Approximate values: calculated results with some random noise added.

Estimated CBM of AlAs0.75P0.25 relative to Ge for Ge/AlAs0.75P0.25 on GaAs(110) (remark: this method failed a lab check: barrier for electrons) (approximate HSE06 + SOC): about -0.03 eV.
Using approximate HSE06 + SOC, we find that the CBM of CdSe0.375Te0.625 relative to MgSe0.125Te0.875 for MgTe0.875Se0.125/CdTe0.625Se0.375, strained to MgTe (110) is -0.95 eV.
According to approximate HSE06 + SOC, the CBM of ZnSe0.9375Te0.0625 relative to Zn0.875Cd0.125Se0.9375Te0.0625 for Zn0.875Cd0.125Se0.9375Te0.0625/ZnTe0.0625Se0.9375, strained to GaAs (001) equals 0.11 eV.
With the approximate HSE06 + SOC functional, the CBM of Hg0.5Mg0.5S0.25Se0.4375Te0.3125 relative to In0.9375Al0.0625As for Al0.0625In0.9375As/Hg0.5Mg0.5S0.25Se0.4375Te0.3125, strained to GaSb (110) (remark: this method failed a lab check: barrier for electrons) works out to 0.15 eV.
[approximate HSE06 + SOC] The CBM of Hg0.5Zn0.5S0.9375Se0.0625 relative to Si0.0625Ge0.9375 for Ge0.9375Si0.0625/Hg0.5Zn0.5S0.9375Se0.0625, strained to GaAs (110) (remark: this method failed a lab check: barrier for electrons) is -0.5 eV.
In the case of SrTiO3/KNbO3, strained to KTaO3 (001) (remark: this method failed a lab check: barrier for electrons), the CBM of KNbO3 relative to SrTiO3 from approximate dielectric-dependent hybrid + SOC is -0.6 eV.
With approximate HSE06 + SOC, the CBM of AlAs0.125P0.875 relative to GaAs0.9375P0.0625 for GaP0.0625As0.9375/AlP0.875As0.125, strained to GaP0.8125Sb0.1875 (001) is about -0.54 eV.
[approximate HSE06 + SOC] The CBM of Al0.3125Ga0.6875Sb relative to CdSe for CdSe/Ga0.6875Al0.3125Sb, strained to GaSb (110) (remark: this method failed a lab check: barrier for electrons) is 1.00 eV.
Property: CBM of Si0.09375Ge0.90625 relative to Al0.4375Ga0.5625As; system: Ga0.5625Al0.4375As/Ge0.90625Si0.09375, strained to Ge (110) (remark: this method failed a lab check: barrier for electrons); approximate HSE06 + SOC value: -0.34 eV.
Approximate HSE06 + SOC CBM of AlP relative to GaAs0.3125P0.6875 for GaP0.6875As0.3125/AlP, strained to GaP (001): -0.7 eV.
The approximate HSE06 + SOC result for the CBM of Si0.6875Ge0.1875Sn0.125 relative to Si0.34375Ge0.65625 of Ge0.65625Si0.34375/Si0.6875Ge0.1875Sn0.125, strained to Ge (110) is -0.5 eV.
In approximate HSE06 + SOC, the CBM of In0.625Al0.375As relative to In0.4375Ga0.5625As associated with Ga0.5625In0.4375As/Al0.375In0.625As, strained to InP (001) is about 0.5 eV.
